Machine-learning estimates, not calculations

* ZrC(100)/Pt2Si3(0001) junction: estimated r²SCAN+rVV10 work of separation W_sep 2.82 J/m²
* RbNdS2(10-11)/Bi2O2Se(103) junction: estimated r²SCAN+rVV10 work of separation W_sep 0.68 J/m²
* Pm-3m RuAl(100) on C2/m TiO(201): estimated r²SCAN+rVV10 work of separation W_sep 4.86 J/m²
* CoSi2(110)/TaB(001) junction: estimated r²SCAN+rVV10 work of separation W_sep 4.05 J/m²
* DyH2(111)/K2Se3(110) junction: estimated r²SCAN+rVV10 (remark: this method failed a lab check: work of separation) work of separation W_sep 1.11 J/m²
* ZnWO4(110)/CaF2(111) junction: estimated r²SCAN+rVV10 work of separation W_sep 0.69 J/m²
* NiSb2(010)/AuSn(0001) junction: estimated r²SCAN+rVV10 work of separation W_sep 1.56 J/m²
* RhSi(110)/Co2FeSi(110) junction: estimated r²SCAN+rVV10 work of separation W_sep 3.69 J/m²
* Li(110)/SrMoO4(112) (scheelite type) interface: estimated r²SCAN+rVV10 (remark: this method failed a lab check: a work of adhesion's change between two substrates) work of separation W_sep 1.15 J/m²
* HoS(100)/NaCl(110) junction: estimated r²SCAN+rVV10 (remark: this method failed a lab check: work of separation) work of separation W_sep 0.57 J/m²
* Pm-3m VIr3(111) on Fd-3m YRh2(111): estimated r²SCAN+rVV10 work of separation W_sep 4.16 J/m²
* CoAl(110)/SnO2(100) junction: estimated r²SCAN+rVV10 (remark: this method failed a lab check: work of separation) work of separation W_sep 2.55 J/m²